Task: estimate the ML-r2SCAN with HSE06's shift result for non-crystalline 55Y₂O₃·45TiO₂ (remark: a learned potential made the glass; this method failed a lab check).
Answer: predicted Tauc optical gap 4.56 eV

Task: estimate the ML-r2SCAN with HSE06's shift result for non-crystalline 29.9Bi₂O₃·55.8SiO₂·14.3TiO₂ (remark: a learned potential made the glass; this method failed a lab check).
Answer: predicted Tauc optical gap 4.02 eV

Q: What does ML-r2SCAN with HSE06's shift give for non-crystalline 46La₂O₃·26.3MgO·16.1HfO₂·11.7ZrO₂ (remark: a learned potential made the glass; this method failed a lab check)?
A: The predicted Tauc optical gap is 5.14 eV.

Task: estimate the ML-r2SCAN with HSE06's shift result for amorphous Sb41Mg14S45 (remark: a learned potential made the glass; this method failed a lab check).
Answer: predicted Tauc optical gap 1.10 eV

Q: What does ML-r2SCAN with HSE06's shift give for amorphous Ta66Ti34 oxide (remark: a learned potential made the glass; this method failed a lab check)?
A: The predicted Tauc optical gap is 4.33 eV.

Q: What does ML-r2SCAN with HSE06's shift give for non-crystalline Ti₉Ge₇Te₃₆Se₄₈ (remark: a learned potential made the glass; this method failed a lab check)?
A: The predicted Tauc optical gap is 0.95 eV.

Task: estimate the ML-r2SCAN with HSE06's shift result for non-crystalline 63Ga₂O₃·37B₂O₃ (remark: a learned potential made the glass; this method failed a lab check).
Answer: predicted Tauc optical gap 4.33 eV

Q: What does ML-r2SCAN with HSE06's shift give for non-crystalline 68.4SiO₂·20.4Y₂O₃·7.9Nb₂O₅·3.3B₂O₃ (remark: a learned potential made the glass; this method failed a lab check)?
A: The predicted Tauc optical gap is 4.76 eV.

Task: estimate the ML-r2SCAN with HSE06's shift result for amorphous P42Si29Y19B10 oxide (remark: a learned potential made the glass; this method failed a lab check).
Answer: predicted Tauc optical gap 7.04 eV

Q: What does ML-r2SCAN with HSE06's shift give for non-crystalline Sb₄₉Se₂₉S₂₂ (remark: a learned potential made the glass; this method failed a lab check)?
A: The predicted Tauc optical gap is 1.04 eV.

Q: What does ML-r2SCAN with HSE06's shift give for amorphous Ga53Ge41W6 oxide (remark: a learned potential made the glass; this method failed a lab check)?
A: The predicted Tauc optical gap is 4.05 eV.

Task: estimate the ML-r2SCAN with HSE06's shift result for non-crystalline Ge₇Si₁₄Te₄₇Se₃₂ (remark: a learned potential made the glass; this method failed a lab check).
Answer: predicted Tauc optical gap 0.92 eV